Os3Ta–a-ZrO2 interface, with 7 interfacial O atoms per nm² by ML-r²SCAN (remark: a learned potential made the glass; this method failed a lab check) -> effective work function 4.72 eV
Pt3Tc–a-ZrO2 interface, with 7 interfacial O atoms per nm² by ML-r²SCAN (remark: a learned potential made the glass; this method failed a lab check) -> effective work function 5.79 eV
crystalline Ta3HfN4–a-ZrO2 interface, with 2 interfacial O atoms per nm² by ML-r²SCAN (remark: a learned potential made the glass; this method failed a lab check) -> effective work function 4.16 eV
Cr3Ti–a-Al2O3 interface, with 7 interfacial O atoms per nm² by ML-r²SCAN (remark: a learned potential made the glass; this method failed a lab check) -> effective work function 4.55 eV
Zr3Al on amorphous HfO2 by ML-r²SCAN (remark: a learned potential made the glass; this method failed a lab check) -> effective work function 3.50 eV
largely disordered Cd3Al–a-Al2O3 interface by ML-r²SCAN (remark: a learned potential made the glass; this method failed a lab check) -> effective work function 3.78 eV
InZn–a-HfO2 interface, with 4.5 interfacial O atoms per nm² by ML-r²SCAN (remark: a learned potential made the glass; this method failed a lab check) -> effective work function 4.50 eV
PtW on amorphous Al2O3 with 2 O/nm² between them by ML-r²SCAN (remark: a learned potential made the glass; this method failed a lab check) -> effective work function 4.80 eV